formula & symmetry & functional & predicted band gap [eV] \\
\hline
BaZrTe2H2Br2Cl10 & Cm & ML-HSE06 & 3.64 \\
In3AsO7 & P-1 & ML-HSE06 & 2.66 \\
V$_{2}$NiCl$_{6}$ & No. 148 & ML-HSE06 & 2.80 \\
O8 S1 Se1 Sn4 & C2, #5 & ML-HSE06 & 2.95 \\
AlMgLa$_{3}$Se$_{7}$ & No. 173 & ML-HSE06 & 2.87 \\
Ga$_{2}$MoTi$_{3}$C$_{2}$ & No. 25 & ML-HSE06 & 0.00 \\
K4PuF10 & C2/m & ML-HSE06 & 2.91 \\
ScCuSb$_{2}$ & No. 122 & ML-HSE06+D3 & 0.00 \\
AlLaCO & No. 186 & ML-DD-r2SCANH & 2.01 \\
AlTl$_{3}$Br$_{6}$ & No. 36 & ML-HSE06 & 3.89 \\
BaYCuTe$_{2}$K & No. 63 & ML-HSE06 & 0.00 \\
Pb$_{4}$NFCl$_{2}$ & No. 10 & ML-HSE06 & 0.00 \\
Ca15Mg6Sb4As2S12 & C2/m & ML-HSE06 & 1.59 \\
CdAg$_{2}$SiO$_{3}$S & No. 31 & ML-HSE06 & 1.71 \\
Ga$_{5}$Cd$_{5}$Sb$_{5}$Te$_{2}$S$_{3}$ & No. 25 & ML-HSE06 & 0.69 \\
Bi$_{2}$NbPaBaO$_{9}$ & No. 139 & ML-G0W0 with spin-orbit coupling & 3.08 \\